amorphous Hf–Al–Ti–O (28.6 at.% Hf, 4.4 at.% Al, 1 at.% Ti and 65.9 at.% O) was studied in ML-r2SCAN with HSE06's shift (remark: a learned potential made the glass; this method failed a lab check), where its estimated Tauc band gap equals 4.79 eV. amorphous Si–Ti–O (24.3 at.% Si, 9 at.% Ti and 66.7 at.% O) was studied in ML-r2SCAN with HSE06's shift (remark: a learned potential made the glass; this method failed a lab check), where its estimated Tauc band gap equals 4.88 eV.